Properties predicted by machine learning.

Task: estimate the ML-r2SCAN+rVV10 result for K2CaPrSe4 in P2/m.
Answer: unscreened Drude plasma frequency ħω_p 1.81 eV

Task: estimate the ML-r²SCAN result for W4Mo3Ge in P4/mmm, No. 123.
Answer: unscreened Drude plasma frequency ħω_p 4.76 eV

Task: estimate the ML-r²SCAN result for LaAgIn in P-6m2, No. 187.
Answer: unscreened Drude plasma frequency ħω_p 3.45 eV

Task: estimate the ML-r²SCAN result for Sc2CuAs6 in Cmmm.
Answer: unscreened Drude plasma frequency ħω_p 4.92 eV